| compound | method | remark | ε<sub>s</sub> |
|---|---|---|---|
| glassy Al<sub>2</sub>O<sub>3</sub>-P<sub>2</sub>O<sub>5</sub> (molar ratio 60:40) | ML-r2SCAN meta-GGA | a learned potential made the glass | 5.62 |
| glassy B<sub>0.53</sub>Si<sub>0.47</sub>O<sub>1.22</sub>N<sub>0.34</sub> | ML-r2SCAN meta-GGA | a learned potential made the glass | 4.12 |
| amorphous Si12Se67Te21 | ML-r2SCAN meta-GGA | a learned potential made the glass | 12.0 |
| glassy Te<sub>58</sub>As<sub>32</sub>Ge<sub>5</sub>Se<sub>5</sub> | ML-r2SCAN meta-GGA | a learned potential made the glass | 24.4 |
| glassy B<sub>2</sub>O<sub>3</sub>-SiO<sub>2</sub>-TiO<sub>2</sub> (molar ratio 68.1:23.5:8.4) | ML-r2SCAN meta-GGA | a learned potential made the glass | 3.83 |
| amorphous Zn42Si27W23Mg8 oxide | ML-r2SCAN meta-GGA | a learned potential made the glass | 9.1 |
| glassy Hf<sub>0.59</sub>La<sub>0.41</sub>O<sub>0.72</sub>N<sub>0.72</sub> | ML-r2SCAN meta-GGA | a learned potential made the glass | 25.1 |
| glassy TeO<sub>2</sub>-HfO<sub>2</sub>-MgO (molar ratio 36:34:30) | ML-r2SCAN meta-GGA | a learned potential made the glass | 15.5 |
| glassy B<sub>2</sub>O<sub>3</sub>-Nb<sub>2</sub>O<sub>5</sub> (molar ratio 86:14) | ML-r2SCAN meta-GGA | a learned potential made the glass | 5.21 |
| glassy SiO<sub>2</sub>-Al<sub>2</sub>O<sub>3</sub>-B<sub>2</sub>O<sub>3</sub> (molar ratio 65.8:20.1:14.1) | ML-r2SCAN meta-GGA | a learned potential made the glass | 4.56 |
| glassy HfO<sub>2</sub>-WO<sub>3</sub>-La<sub>2</sub>O<sub>3</sub>-Y<sub>2</sub>O<sub>3</sub> (molar ratio 47.6:46.6:3.7:2.1) | ML-r2SCAN meta-GGA | a learned potential made the glass | 13.7 |
| amorphous Ta61Si39 oxynitride with 21% N | ML-r2SCAN meta-GGA | a learned potential made the glass | 12.8 |